Estimates, from a fitted model

# ML-estimated band gap [eV]; ML-estimated room-temperature thermal conductivity [W/(m K)]; ML-estimated modulus of compression [GPa]; ML-estimated Debye temperature [K]
LuAgTe$_{2}$ 1.2, 1.0, 45, 171
YPbBrO$_{2}$ (#139) 3.5, 1.6, 53, 217
KCuHfSe$_{3}$ 1.1, 0.9, 38, 195
Pr$_{2}$Mo$_{4}$O$_{11}$ 0.8, 3.9, 140, 438
Sr3Sn3Cd4S13 2.5, 0.9, 39, 231
BaCu$_{2}$Ge$_{0.99}$Sn$_{0.01}$Se$_{4}$ 1.9, 0.8, 48, 233
Te0.92Se0.08 0.43, 1.2, 20, 152
Na$_{1.5}$K$_{1.5}$Sb 1.1, 1.4, 19, 228
LaZn$_{0.9}$Ca$_{0.1}$PO 1.6, 2.4, 90, 362
Ag$_{0.3}$Li$_{0.45}$CoO$_{2}$ 1.0, 4.4, 130, 394
Sn0.9In0.1Te 0.26, 1.6, 37, 190
CsAlTe$_{2}$ 2.8, 1.0, 13, 115
Ag3As0.5Sb0.5S3 1.9, 0.25, 30, 135
InAg(MoO$_{4}$)$_{2}$ 2.8, 1.7, 100, 299
Bi$_{0.9}$Dy$_{0.1}$ClO 3.3, 0.8, 52, 208
Mn0.03Cd0.97H2O2 4.0, 5.0, 42, 314